Estimated by a model fitted to DFT

{"formula": "pyrite-type PdSb2(111)/zinc-blende AgI(111)B", "xc": "surrogate r2SCAN+rVV10", "remark": "this method failed a lab check: work of separation", "ideal work of separation (W_sep) [J/m2]": 1.16}
{"formula": "orthorhombic Cu3Sn(021)/tetragonal VNi3(101)", "xc": "surrogate r2SCAN+rVV10", "ideal work of separation (W_sep) [J/m2]": 3.84}
{"formula": "cubic Ca(100)/rhombohedral RbDyS2(10-11)", "xc": "surrogate r2SCAN+rVV10", "remark": "this method failed a lab check: work of separation", "ideal work of separation (W_sep) [J/m2]": 1.01}
{"formula": "hexagonal Ti(0001)/rhombohedral B6As(0001)", "xc": "surrogate r2SCAN+rVV10", "remark": "this method failed a lab check: work of separation", "ideal work of separation (W_sep) [J/m2]": 5.2}
{"formula": "cubic Mo3Ge(100)/tetragonal Ta3B2(100)", "xc": "surrogate r2SCAN+rVV10", "ideal work of separation (W_sep) [J/m2]": 5.12}
{"formula": "rhombohedral Bi4Se3(0001)/orthorhombic Hf3AlN(001)", "xc": "surrogate r2SCAN+rVV10", "ideal work of separation (W_sep) [J/m2]": 2.35}
{"formula": "P6222 TaGe2(10-11) on Pnma PbBr2(001)", "xc": "surrogate r2SCAN+rVV10", "remark": "this method failed a lab check: work of separation", "ideal work of separation (W_sep) [J/m2]": 0.73}
{"formula": "cubic Ca3BiN(110)/cubic perovskite KTaO3(110)", "xc": "surrogate r2SCAN+rVV10", "ideal work of separation (W_sep) [J/m2]": 0.94}
{"formula": "cubic ZnTe(110)/cubic ErNiSb(110)", "xc": "surrogate r2SCAN+rVV10", "ideal work of separation (W_sep) [J/m2]": 1.54}
{"formula": "cubic Ni3Ge(100)/hexagonal TaSi2(10-11)", "xc": "surrogate r2SCAN+rVV10", "ideal work of separation (W_sep) [J/m2]": 5.45}
{"formula": "C2/m CoGe(001) on Fm-3m ThO2(111)", "xc": "surrogate r2SCAN+rVV10", "remark": "this method failed a lab check: work of separation", "ideal work of separation (W_sep) [J/m2]": 1.61}
{"formula": "orthorhombic ZrGe2(001)/hexagonal Cd(10-10)", "xc": "surrogate r2SCAN+rVV10", "ideal work of separation (W_sep) [J/m2]": 1.42}
{"formula": "cubic ZrRh3(110)/orthorhombic BaSiN2(010)", "xc": "surrogate r2SCAN+rVV10", "remark": "this method failed a lab check: work of separation", "ideal work of separation (W_sep) [J/m2]": 1.24}
{"formula": "tetragonal Ni3P(110)/cubic TiW(100) [bcc (100)]", "xc": "surrogate r2SCAN+rVV10", "ideal work of separation (W_sep) [J/m2]": 3.94}
{"formula": "tetragonal TiAl3(101)/cubic V3Sb(100)", "xc": "surrogate r2SCAN+rVV10", "ideal work of separation (W_sep) [J/m2]": 3.75}
{"formula": "Pm-3m BaNbO3(100) on Im-3m Li(111)", "xc": "surrogate r2SCAN+rVV10", "ideal work of separation (W_sep) [J/m2]": 1.49}
{"formula": "tetragonal TiAl3(001)/anti-ThCr2Si2-type Gd2BiO2(101)", "xc": "surrogate r2SCAN+rVV10", "ideal work of separation (W_sep) [J/m2]": 1.75}
{"formula": "P63/mmc Sr(10-11) on Im-3m Mo(110)", "xc": "surrogate r2SCAN+rVV10", "ideal work of separation (W_sep) [J/m2]": 1.98}
{"formula": "body-centered cubic Ta(110)/thortveitite-type In2Si2O7(010)", "xc": "surrogate r2SCAN+rVV10", "remark": "this method failed a lab check: work of separation", "ideal work of separation (W_sep) [J/m2]": 2.85}
{"formula": "body-centered cubic Mo(111)/rhombohedral Sb(0001)", "xc": "surrogate r2SCAN+rVV10", "ideal work of separation (W_sep) [J/m2]": 2.78}
{"formula": "La(111)–β-gallia-type Ga2O3(100) interface", "xc": "surrogate r2SCAN+rVV10", "remark": "this method failed a lab check: a work of adhesion's change between two substrates", "separation work [J/m2]": 1.53}
{"formula": "hexagonal NbSe2(0001)/6H SiC(0001)A", "xc": "surrogate r2SCAN+rVV10", "remark": "this method failed a lab check: work of separation", "ideal work of separation (W_sep) [J/m2]": 1.47}
{"formula": "C54 RuAl2(001)/cotunnite-type BaH2(001)", "xc": "surrogate r2SCAN+rVV10", "ideal work of separation (W_sep) [J/m2]": 1.19}
{"formula": "orthorhombic Ta5B6(010)/cubic SiC2N4(110)", "xc": "surrogate r2SCAN+rVV10", "remark": "this method failed a lab check: work of separation", "ideal work of separation (W_sep) [J/m2]": 0.82}